{"compound": "NiWP2", "space_group": "No. 38", "method": "ML-r²SCAN", "resistivity ρ at 300 K [μΩ cm]": 32}
{"compound": "Ag2MnMgBa4", "space_group": "No. 21", "method": "ML-r²SCAN", "resistivity ρ at 300 K [μΩ cm]": 91}
{"compound": "Na3Zn2", "space_group": "P42/mnm", "method": "ML-r²SCAN", "resistivity ρ at 300 K [μΩ cm]": 26}
{"compound": "Pt2ZrSi2", "space_group": "No. 139", "method": "ML-r²SCAN", "resistivity ρ at 300 K [μΩ cm]": 22}
{"compound": "Zn2Ru2La", "space_group": "No. 139", "method": "ML-r²SCAN", "resistivity ρ at 300 K [μΩ cm]": 41}
{"compound": "Co6Ba3Si4Ge2", "space_group": "No. 191", "method": "ML-r²SCAN", "resistivity ρ at 300 K [μΩ cm]": 27}
{"compound": "TlNi2As3Pd2", "space_group": "No. 63", "method": "ML-r²SCAN", "resistivity ρ at 300 K [μΩ cm]": 40}
{"compound": "CaTaTe3PPt2", "space_group": "No. 8", "method": "ML-r²SCAN", "resistivity ρ at 300 K [μΩ cm]": 106}